Estimated by a model fitted to DFT

Pm-3m MgAu(111) on Pnma PbBi2S4(001) | estimated r²SCAN+rVV10 (remark: this method failed a lab check: work of separation) | interfacial work of separation: 1.09 J/m2
CsCl-type ThTe(111)/rhombohedral Sb2Te3(0001) interface | estimated r²SCAN+rVV10 (remark: this method failed a lab check: work of separation) | interfacial work of separation: 2.24 J/m2
tetragonal AgLaOS(001)/tetragonal Zn3P2(001) interface | estimated r²SCAN+rVV10 | interfacial work of separation: 1.48 J/m2
hexagonal Dy(10-10)/hexagonal GaN(10-10) interface | estimated r²SCAN+rVV10 (remark: this method failed a lab check: work of separation) | interfacial work of separation: 3.01 J/m2
CrB-type TaB(010)/thortveitite-type In2Si2O7(110) interface | estimated r²SCAN+rVV10 (remark: this method failed a lab check: work of separation) | interfacial work of separation: 3.42 J/m2
cubic PbSe(110)/tetragonal InGaSb2(100) [zincblende (110)] interface | estimated r²SCAN+rVV10 | interfacial work of separation: 0.89 J/m2
tetragonal PdHg(101)/monoclinic ZrS3(001) interface | estimated r²SCAN+rVV10 (remark: this method failed a lab check: work of separation) | interfacial work of separation: 0.54 J/m2
Co(0001) coating on Ta2C(01−12) | estimated r²SCAN+rVV10 (remark: this method has passed no lab check, and failed one on pairs that react) | interfacial work of separation: 3.96 J/m2
Mg(0001) coating on LaPO4(001) | estimated r²SCAN+rVV10 (remark: this method failed a lab check: a work of adhesion's change between two substrates) | interfacial work of separation: 0.65 J/m2
Pbcn FeAl3Si2(100) on R-3m RbYS2(10-14) | estimated r²SCAN+rVV10 (remark: this method failed a lab check: work of separation) | interfacial work of separation: 0.55 J/m2
tetragonal YSi2(103)/trigonal Ti2O(10-10) interface | estimated r²SCAN+rVV10 | interfacial work of separation: 3.44 J/m2
P6/mmm TiB2(0001) on Pm-3m TiRu(110) | estimated r²SCAN+rVV10 | interfacial work of separation: 5.32 J/m2
orthorhombic PdSi(011)/rhombohedral Th3N4(0001) interface | estimated r²SCAN+rVV10 (remark: this method failed a lab check: work of separation) | interfacial work of separation: 2.05 J/m2
tetragonal V8N(110)/rhombohedral Sr2NBr(10-14) interface | estimated r²SCAN+rVV10 (remark: this method failed a lab check: work of separation) | interfacial work of separation: 1.75 J/m2
monoclinic BiVO4(010)/cubic Rb2TeCl6(100) interface | estimated r²SCAN+rVV10 | interfacial work of separation: 0.29 J/m2
monoclinic Pt3Si(10-1)/cubic Rb3AuO(110) interface | estimated r²SCAN+rVV10 (remark: this method failed a lab check: work of separation) | interfacial work of separation: 2.33 J/m2
P63/mmc Zn(0001) on P6/mmm TiB2(10-12) | estimated r²SCAN+rVV10 | interfacial work of separation: 2.64 J/m2
rhombohedral InSe(0001)/wurtzite CuI(10-10) interface | estimated r²SCAN+rVV10 | interfacial work of separation: 0.29 J/m2
P42/mnm TaO2(100) on Pm-3m VTc(111) | estimated r²SCAN+rVV10 | interfacial work of separation: 2.55 J/m2
fluorite-type PrH2(111)/fcc Pd(100) interface | estimated r²SCAN+rVV10 | interfacial work of separation: 3.34 J/m2
I4/mmm Ca4As2O(001) on Pn-3m Cu2O(110) | estimated r²SCAN+rVV10 | interfacial work of separation: 2 J/m2
P-6m2 TaN(10-10) on Pnma Sb2S3(100) | estimated r²SCAN+rVV10 (remark: this method failed a lab check: work of separation) | interfacial work of separation: 0.42 J/m2
HfO2(010) (Pbca)/cubic Cs2PtCl6(100) interface | estimated r²SCAN+rVV10 | interfacial work of separation: 0.22 J/m2
monoclinic ZrTe3(001)/cubic NaF(100) interface | estimated r²SCAN+rVV10 (remark: this method failed a lab check: work of separation) | interfacial work of separation: 0.19 J/m2
rhombohedral B(11-20)/α-CdP2(100) interface | estimated r²SCAN+rVV10 | interfacial work of separation: 1.43 J/m2
hexagonal ZnO(11-20)/cubic CuCl(100) interface | estimated r²SCAN+rVV10 | interfacial work of separation: 1.06 J/m2
orthorhombic RuGa2(001)/γ-AgI(111)A interface | estimated r²SCAN+rVV10 | interfacial work of separation: 0.95 J/m2
CsCl-type TbZn(100)/B2 TbMg(110) interface | estimated r²SCAN+rVV10 | interfacial work of separation: 1.73 J/m2
C2/m NbAs2(20-1) on P-3m1 BaMg2As2(10-11) | estimated r²SCAN+rVV10 (remark: this method failed a lab check: work of separation) | interfacial work of separation: 0.85 J/m2
bcc Mo(110)/tetragonal NbTe4(111) interface | estimated r²SCAN+rVV10 | interfacial work of separation: 2.55 J/m2
orthorhombic Pd3S(001)/cubic Nb3Pt(110) interface | estimated r²SCAN+rVV10 | interfacial work of separation: 4.33 J/m2
Cmcm Fe3Al2Si4(021) on Cmcm YGe3(001) | estimated r²SCAN+rVV10 | interfacial work of separation: 2.28 J/m2